ML estimates for materials that may not exist (not first-principles results):

ML-r2SCAN+rVV10 predicts that LaZr2Ti2Sb2O [Cmcm] has an elastic constant C66 of 59.6 GPa. ML-r²SCAN predicts that Co2SeSi [Cmcm] has an elastic constant C66 of 58.1 GPa. ML-r2SCAN+rVV10 predicts that GaSSe2 [P1] has an elastic constant C66 of 12.0 GPa. ML-r²SCAN gives Ba1 O6 Pt1 Sr2 [P21/c] an elastic constant C66 of 40.0 GPa. ML-r²SCAN gives Bi3 Ca6 Ho3 P4 Rh7 [Pmmm] an elastic constant C66 of 46.5 GPa. ML-r²SCAN gives As8 Au3 Mn1 Rh6 Sr3 [P-4m2] an elastic constant C66 of 23.2 GPa. ML-r²SCAN predicts that Cu1 Li1 Sc2 [Pmmm] has an elastic constant C66 of 40.8 GPa. ML-r²SCAN predicts that Er2Mn4Si6N9 [Immm] has an elastic constant C66 of 100.2 GPa. ML-r2SCAN+rVV10 gives Bi2 Sb1 Zr3 [Cmcm] an elastic constant C66 of 63.8 GPa. ML-r2SCAN+U gives F1 O4 P1 Te1 [C2/c] an elastic constant C66 of 20.0 GPa. ML-r²SCAN predicts that La3 Nb1 Si6 Ti1 Zr8 [C2/m] has an elastic constant C66 of 62.2 GPa. ML-r²SCAN gives Ga4 Mg1 Sn1 [P4/mmm] an elastic constant C66 of 11.8 GPa.